Surrogate-model predictions

## ZnTe, Br_i [+1], zinc-blende
estimated HSE06 results
diffusion barrier: 0.65 eV

## TiO2 (I41/amd), +1 state of As in interstitial configuration, anatase
surrogate r2SCAN results
diffusion barrier: 1.21 eV

## θ-Al2O3, I interstitial in the +1 charge state
surrogate r2SCAN results
rate-limiting migration barrier: 0.38 eV

## InP, Au_int^+1, zinc-blende
estimated r2SCAN results
rate-limiting migration barrier: 0.65 eV

## Y2O3 (Ia-3), vacancy-assisted I on O sites (with V_O) in the +1 charge state, bixbyite
ML-HSE06 results
migration barrier: 2.99 eV

## HfSiO4 (I41/amd), N_O-V_O pair in charge state 0, zircon-type
ML-estimated HSE06 results
migration energy: 3.38 eV

## MoS2 (P63/mmc), interstitial F atom [+1], bulk 2H
estimated HSE06 results
kinetic barrier to long-range diffusion: 1.73 eV

## Si (Fd-3m), Nb migration by the vacancy mechanism, diamond-cubic, on Si's site, paired with a vacancy of Si, charge 0
ML-r2SCAN results
diffusion barrier: 2.06 eV

## ZrO2 (P42/nmc), Ga migration by the vacancy mechanism, tetragonal, on Zr's site, paired with a vacancy of Zr, charge -5
ML-estimated r2SCAN results
migration barrier: 2.56 eV

## AlN (P63mc), interstitially diffusing Ar [0], wurtzite
ML-estimated HSE06 results
migration barrier: 0.98 eV

## InGaZnO4 (P2/m), migration of interstitial calcium, ordered crystalline, charge +2
ML-predicted r2SCAN results
rate-limiting migration barrier: 1.19 eV

## fluorite CaF2, 0 state of Mo substituting Ca and migrating via a Ca vacancy
ML-estimated HSE06 results
migration energy: 2.76 eV

## LaAlO3, mobile interstitial Ga [+3], rhombohedral
surrogate HSE06 results
hopping barrier for long-range diffusion: 0.99 eV

## MgO, Y on Mg moving with a neighbouring V_Mg, q = -1, rock-salt
ML-estimated HSE06 results
migration barrier: 2.83 eV

## ZnSe, Ge(i) [0], zinc-blende
ML-estimated r2SCAN results
energy barrier for diffusion (excluding formation): 0.65 eV

## 4H-SiC, Zr on the Si site paired with a Si vacancy in charge state 0
surrogate HSE06 results
hopping barrier for long-range diffusion: 5.63 eV